Ca11Mg6C9N3 in R-3 by ML-r²SCAN+rVV10 => Fermi-level density of states 0.24 per eV per atom
Ca$_{10}$Al$_{2}$In$_{8}$SbPt$_{2}$ in P4/mmm by ML-r²SCAN => Fermi-level density of states 0.36 per eV per atom
Hf$_{2}$GaTe$_{3}$O$_{3}$ in Pm by ML-r²SCAN+rVV10 => Fermi-level density of states 0.16 per eV per atom
HfZnGaAl in Pmmm by ML-r²SCAN => Fermi-level density of states 0.23 per eV per atom
Ba12Fe10TcGe2 in Cmmm by ML-r²SCAN => Fermi-level density of states 0.60 per eV per atom
Sr$_{3}$Mg$_{4}$In$_{4}$ in I$\bar{4}$3m by ML-r²SCAN => Fermi-level density of states 0.58 per eV per atom
Ti4C2Se in Cmcm by ML-r²SCAN => Fermi-level density of states 0.45 per eV per atom
CrCu$_{2}$Ir$_{3}$ in Cmmm by ML-r²SCAN => Fermi-level density of states 0.71 per eV per atom